Estimated by a model fitted to DFT

## CuAu(001) (P4/mmm) grown on cesium auride (110) (Pm-3m)
ML-predicted r²SCAN+rVV10 results
remark: this method failed a lab check: work of separation
W_sep: 1.43 J/m²

## RbTbS2(10-14) (R-3m) grown on lanthanum copper oxyselenide (100) (P4/nmm)
ML-predicted r²SCAN+rVV10 results
W_sep: 0.99 J/m²

## LiPd(10-11) (P-6m2) grown on zirconium disilicide (010) (Cmcm)
ML-predicted r²SCAN+rVV10 results
W_sep: 3.5 J/m²

## titanium(0001) (P63/mmc) grown on HoHg(110) (Pm-3m)
ML-predicted r²SCAN+rVV10 results
W_sep: 2.98 J/m²